## PtRh₂BTa [I4mm]
ML-r²SCAN results
maximum plasma frequency: 4.9 eV

## Sr₂Pd₅Cu₅ [Pmmm]
ML-r²SCAN results
ε2 at 0.5 eV excluding the intraband (Drude) term: 15

## Ca₂CuHgO₄ [P4/mmm]
ML-r²SCAN results
predicted slope of Eg versus the natural logarithm of volume: 0.2 eV

## amorphous Li₀.₇₂Al₀.₁₉La₀.₀₉O₀.₇₈
ML-r²SCAN+rVV10 results
remark: a learned potential made the glass
average cation CN: 4.3

## V₃Rh₄Al [Pmmm]
ML-r²SCAN results
dielectric loss factor ε″ at 633 nm wavelength: 33

## Hf2TeS3 [C2/m], at 300 K
ML-r²SCAN+rVV10 results
percentage contribution of tunneling to thermal conductivity: 2

## Th₃SSb [Cmmm]
ML-r²SCAN+rVV10 results
universal anisotropy index A^U: 1.0

## CdAl₄Sb₄S [Cm]
ML-r²SCAN+rVV10 and r²SCAN results
polaron mass for electrons: 0.22 mₑ